These calculated values have been blurred a little, so none is exact

wurtzite AlN (P63mc), complex of substitutional Y on the Al site and one Y atom in place of a host Al atom at nearest-neighbour separation | approximate HSE06 | binding energy (positive if they attract) (Y_Al(0) + Y_Al(0) + e⁻ → Y_Al–Y_Al(-1)): 0.08 eV
zinc-blende SiGe, P atom occupying a Si site next to Sn at a Ge site, an ordered alloy | approximate HSE06 (remark: P_Si–Sn_Ge(+1) can rearrange into a lower defect; P_Si(+1) can rearrange into a lower defect; Sn_Ge(0) can rearrange into a lower defect) | pair binding energy at total charge +1: 0.29 eV
HfZrO4 (Pc), complex of Al substituting for Zr and one Y atom in place of a host Zr atom at nearest-neighbour separation, an ordered alloy | approximate HSE06 | fixed-charge binding energy (q = 0): 1.4 eV
monoclinic HfO2, interstitial Cu beside Ba substituting for Hf | approximate HSE06 (remark: the host may rearrange around Ba_Hf(0)) | binding energy (positive if they attract) (Ba_Hf(0) + Cu_i(+2) → Ba_Hf–Cu_i(+2)): 0.2 eV
wurtzite GaN, first-neighbour pair formed by one Si atom in place of a host Ga atom and the P-on-N substitution | approximate HSE06 | reaction energy gain for P_N(0) + Si_Ga(+1) → P_N–Si_Ga(+1): 0.09 eV
β-Ga2O3, Cl on O's site next to Li on Ga's site | approximate HSE06 (remark: the host may rearrange around Cl_O–Li_Ga(+2)) | binding energy of the complex formed via Cl_O(+1) + Li_Ga(+1) → Cl_O–Li_Ga(+2): 0.97 eV
bixbyite In2O3 (Ia-3), complex of N replacing an O atom and a Zn_In substitution | approximate HSE06 | binding energy with pair and constituents neutral: 1.52 eV
cubic ZnSe, substitutional N on the Se sublattice beside a N_Se substitution | approximate HSE06 | fixed-charge binding energy for N_Se(-1) + N_Se(-1) + 5 h⁺ → N_Se–N_Se(+3): 3.59 eV
4H-SiC, S on C's site next to a vacancy of C | approximate HSE06 | binding energy (positive if they attract) (S_C(+1) + v_C(-1) → S_C–v_C(0)): 3.1 eV
bixbyite Sc2O3, Zr substituting for Sc immediately neighbouring Mg at a site normally held by Sc | approximate HSE06 | binding energy of the complex formed via Mg_Sc(-1) + Zr_Sc(-1) → Mg_Sc–Zr_Sc(-2): 0 eV
monoclinic ZrO2, Hf substituting for Zr paired with Nb replacing a Zr atom | approximate HSE06 | binding energy for E_F pinned at mid-gap: 0.08 eV
zinc-blende InP (F-43m), S in place of one P atom paired with Sn in place of one In atom | approximate HSE06 | binding energy (positive if they attract) (S_P(+1) + Sn_In(+1) + 2 e⁻ → S_P–Sn_In(0)): 0.01 eV
low quartz (SiO2), nearest-neighbour pair of the P_Si substitutional defect and the O vacancy | approximate HSE06 | binding energy of the complex formed via P_Si(+1) + v_O(0) → P_Si–v_O(+1): 0.59 eV
zircon (ZrSiO4), nitrogen on the oxygen site beside a F_O substitution | approximate HSE06 | binding energy (positive if they attract) (F_O(+1) + N_O(0) → F_O–N_O(+1)): 0.02 eV
silicon, Au_Si-Si_i complex | approximate HSE06 (remark: Au_Si–Si_i(0) has rearranged away from the named sites) | binding energy of the neutral pair: 2.95 eV
hexagonal La2O3 (P-3m1), first-neighbour pair formed by the Si-on-La substitution and a single Al atom replacing La | approximate HSE06 | equilibrium binding energy at the host's own trapped hole's level: 0.02 eV